Estimates for ideal, clean interfaces

- monoclinic Pt6Si5(001) with a monoclinic TaSb2(10-1) overlayer: estimated r²SCAN+rVV10 work of separation 1.76 J/m²
- orthorhombic YGe(111) with a cubic HfN(100) overlayer: estimated r²SCAN+rVV10 work of separation 1.5 J/m²
- tetragonal Si3Ge(110) [diamond structure (100)] with a rhombohedral NaErS2(10-14) overlayer: estimated r²SCAN+rVV10 work of separation 0.93 J/m²
- hexagonal Li3As(10-10) with a fcc Pt(110) overlayer: estimated r²SCAN+rVV10 (remark: this method failed a lab check: work of separation) work of separation 2.68 J/m²
- emplectite BiCuS2(001) with a hexagonal Ru(10-10) overlayer: estimated r²SCAN+rVV10 (remark: this method failed a lab check: work of separation) work of separation 2.33 J/m²
- tetragonal La2O2Te(102) with a rhombohedral RbNdS2(10-11) overlayer: estimated r²SCAN+rVV10 work of separation 0.62 J/m²
- hexagonal La10Si8O3(10-10) with a bcc Na(110) overlayer: estimated r²SCAN+rVV10 work of separation 0.88 J/m²
- hexagonal MoTe2(0001) with a cubic YMg(111) overlayer: estimated r²SCAN+rVV10 (remark: this method failed a lab check: work of separation) work of separation 1.11 J/m²
- cubic CdS(100) with a cubic MgAu(110) overlayer: estimated r²SCAN+rVV10 (remark: this method failed a lab check: work of separation) work of separation 1.23 J/m²
- C2221 Y3TaO7(100) on F-43m GaSb(110): estimated r²SCAN+rVV10 work of separation 0.59 J/m²
- Ta(110) on a NaTaO3(001) substrate: estimated r²SCAN+rVV10 (remark: this method failed a lab check: a work of adhesion's change between two substrates) work of separation 2 J/m²
- R-3 Pd20Te7(11-20) on I4/mmm La2BiO2(101): estimated r²SCAN+rVV10 work of separation 1.49 J/m²
- NiAl(110) on a LaScO3(001) substrate: estimated r²SCAN+rVV10 (remark: this method failed a lab check: a work of adhesion's change between two substrates) work of separation 1.49 J/m²
- cubic PtSn2(111) with a hexagonal Sc5Ge3(0001) overlayer: estimated r²SCAN+rVV10 work of separation 2.43 J/m²
- cubic SrTl(111) with a hexagonal Tb(0001) overlayer: estimated r²SCAN+rVV10 work of separation 1.98 J/m²
- cubic Ir(110) with a cubic ScPt(111) overlayer: estimated r²SCAN+rVV10 work of separation 4.85 J/m²